Estimated by a model fitted to DFT

We ran surrogate HSE06 on the first-neighbour pair formed by O at an interstitial site and O on the N sublattice in wurtzite GaN and found that its binding energy (positive if they attract) (O_N(+1) + O_i(0) → O_N–O_i(+1)) is 0.4 eV.

When Bi on C's site next to interstitial Fe in cubic diamond (C) is calculated with ML-estimated HSE06, the binding energy (positive if they attract) (Fermi level at mid-gap) is 0.44 eV.

When Sr occupying one Sn site in the first coordination shell of the Si_Sn substitutional defect in tetragonal rutile SnO2 is calculated with ML-predicted HSE06, the binding energy associated with Si_Sn(+1) + Sr_Sn(+1) → Si_Sn–Sr_Sn(+2) is 1.05 eV.

We ran ML-predicted HSE06 on arsenic substituting for gallium next to a C_i interstitial in monoclinic Ga2O3 and found that its complex binding energy for total charge 0 is 1.1 eV.

When a nearest-neighbor pair of a vacancy on the Zn site and Y at a Zn site in zincite (ZnO) is calculated with surrogate HSE06, the complex binding energy for total charge 0 is 0.95 eV.

When C substituting for Hf and a single Mn atom replacing Hf on neighbouring sites in m-HfO2 is calculated with ML-estimated HSE06, the binding energy of the pair in charge state 0 is 0.59 eV.

We ran ML-predicted HSE06 on the As_O substitutional defect with one N atom in place of a host O atom as its nearest neighbour in hexagonal La2O3 and found that its binding energy of the neutral pair is 1.37 eV.

We ran ML-estimated HSE06 on the nearest-neighbour pair of the Ca-on-W substitution and substitutional Si on the W site in 2H-WS2 and found that its binding energy associated with Ca_W(-2) + Si_W(-1) → Ca_W–Si_W(-3) is -0.34 eV.

When the 1NN complex of the N_i defect with substitutional P on the N site in wurtzite AlN is calculated with estimated HSE06, the binding energy associated with P_N(0) + N_i(0) → P_N–N_i(0) is 0.72 eV.

When the C_N-Sn_Si complex in beta-Si3N4 is calculated with estimated HSE06, the binding energy (positive if they attract) (between neutral defects) is 0.16 eV.

We ran surrogate HSE06 on a complex of Mg substituting for B and an extra, interstitial Cr atom in cubic BN and found that its stabilization energy of the pair in Mg_B(-1) + Cr_i(+1) → Mg_B–Cr_i(0) is 1.48 eV.

When substitutional Ta on the Al site and Sr at a site normally held by Al on neighbouring sites in rhombohedral LaAlO3 is calculated with ML-estimated HSE06, the fixed-charge binding energy (q = +2) is 0.23 eV.

We ran surrogate HSE06 on a nearest-neighbor pair of an extra, interstitial carbon atom and substitutional zinc on the gallium sublattice in zinc-blende GaSb in F-43m and found that its pair binding energy at total charge -1 is 0.26 eV.

We ran estimated HSE06 on a nearest-neighbor pair of a tellurium atom occupying an oxygen site and manganese at an aluminum site in alpha-Al2O3 in R-3c and found that its complex binding energy for total charge +3 is 0.67 eV.

We ran ML-predicted HSE06 on the first-neighbour pair formed by the V_Y defect and interstitial Cl in bixbyite Y2O3 and found that its complex binding energy for total charge -1 is 3.16 eV.

We ran ML-HSE06 on a nearest-neighbor pair of S on the O site and substitutional Hf on the Ge sublattice in quartz-type GeO2 and found that its energy gain upon Hf_Ge(0) + S_O(0) → Hf_Ge–S_O(0) is -0.24 eV.

When a nearest-neighbor pair of a Zn_Si substitution and Au substituting for Si in diamond cubic Si in Fd-3m is calculated with ML-predicted HSE06, the binding energy (positive if they attract) (Au_Si(0) + Zn_Si(-1) → Au_Si–Zn_Si(-1)) is 1.61 eV.

We ran ML-estimated HSE06 on the nearest-neighbour configuration of the N_i defect and one Ca atom in place of a host Zn atom in InGaZnO4 in P2/m (an ordered alloy) and found that its association energy for Ca_Zn(0) + N_i(+1) → Ca_Zn–N_i(+1) is 0.19 eV.

When an interstitial Li atom immediately neighbouring a single Al atom replacing Ga in zinc-blende GaAs is calculated with surrogate HSE06, the binding energy (positive if they attract) (between neutral defects) is -0.06 eV.

When the 1NN complex of the Hf_Sn substitutional defect with the K_Sn substitutional defect in α-SnO is calculated with estimated HSE06, the energy released by the reaction Hf_Sn(0) + K_Sn(-1) → Hf_Sn–K_Sn(-1) is 0.01 eV.

We ran ML-HSE06 on Ga replacing a Si atom beside a Bi atom occupying a Si site in 4H-SiC and found that its binding energy (positive if they attract) (between neutral defects) is 2.85 eV.

We ran ML-predicted HSE06 on a complex of Bi at a site normally held by Ge and a single O atom replacing Ge at nearest-neighbour separation in germanium and found that its binding energy for E_F pinned at the conduction band's bottom is 1.61 eV.

When I on O's site next to Sc on Zr's site in monoclinic ZrO2 in P21/c is calculated with ML-HSE06, the binding energy of the neutral pair is 4.98 eV.

When a complex of vanadium in an interstitial position and nitrogen in an interstitial position in rock-salt MgO is calculated with ML-estimated HSE06, the binding energy of the complex (neutral pair from neutral constituents, positive if bound) is 3.88 eV.